Surrogate-model predictions

P4/nmm ZrS(001) on Fd-3m SrPd2(100) by surrogate r²SCAN+rVV10 → work of separation 1.43 J m⁻²